Surrogate-model predictions

Formula  Functional  Remark  Interfacial work of separation [J m⁻²]
P6/mmm ScB2(0001) on Pm-3m TiRu(111)  surrogate r2SCAN+rVV10  -  5.3
Ba<sub>2</sub>ZrS<sub>4</sub>(001) [I4/mmm] with a SrZn<sub>2</sub>As<sub>2</sub>(0001) [P-3m1] overlayer  surrogate r2SCAN+rVV10  -  0.7
Mo(111) [Im-3m] with a RuO<sub>2</sub>(100) [P4<sub>2</sub>/mnm] overlayer  surrogate r2SCAN+rVV10  -  4.1
Bi<sub>2</sub>SiO<sub>5</sub>(100) [Cmc2<sub>1</sub>] with a Nb(110) [Im-3m] overlayer  surrogate r2SCAN+rVV10  this method failed a lab check: work of separation  3.8
Ba<sub>2</sub>NF(10-14) [R-3m] with a TbAs(100) [Fm-3m] overlayer  surrogate r2SCAN+rVV10  this method failed a lab check: work of separation  1.1
CuInTe<sub>2</sub>(110) [I-42d] with a Mo(110) [Im-3m] overlayer  surrogate r2SCAN+rVV10  this method failed a lab check: work of separation  2.2
ZrC(100) [Fm-3m] with a PrMg(111) [Pm-3m] overlayer  surrogate r2SCAN+rVV10  -  2
SrMoO<sub>4</sub>(112) [I4<sub>1</sub>/a] with a Ti<sub>2</sub>AlN(0001) [P6<sub>3</sub>/mmc] overlayer  surrogate r2SCAN+rVV10  this method failed a lab check: work of separation  2.9
PtSi(111) with a Pd(001) overlayer  surrogate r2SCAN+rVV10  this method has passed no lab check, and failed one on pairs that react  3.7
Pmmn Ag3Sn(100) on P63/mmc InSe(0001)  surrogate r2SCAN+rVV10  this method failed a lab check: work of separation  0.4
P-3m1 SiTe2(0001) on Fm-3m Na2Se(111)  surrogate r2SCAN+rVV10  this method failed a lab check: work of separation  0.2
TlSbTe<sub>2</sub>(0001) [R-3m] with a LaCuO<sub>2</sub>(01-12) [R-3m] overlayer  surrogate r2SCAN+rVV10  -  0.3